Properties predicted by machine learning for known or invented materials (not first-principles results):

We ran ML-r2SCAN on a dilute Sb impurity in fcc aluminium and found that its heat of solution from its element is 1.37 eV.
We ran ML-r2SCAN on La<sub>3</sub>Hf<sub>4</sub>N<sub>3</sub> (P2<sub>1</sub>/m) and found that its predicted band gap is 0.00 eV.
When a-Ga<sub>0.44</sub>Al<sub>0.38</sub>Ta<sub>0.18</sub>O<sub>1.16</sub>N<sub>0.35</sub> is calculated with an ML model of a learned potential, the density is 4.80 g/cm³.
We ran ML-r2SCAN and r2SCAN+rVV10 on Cd<sub>3</sub>Zn<sub>2</sub>TeSe<sub>4</sub> (Imm2) and found that its electronic permittivity is 6.85.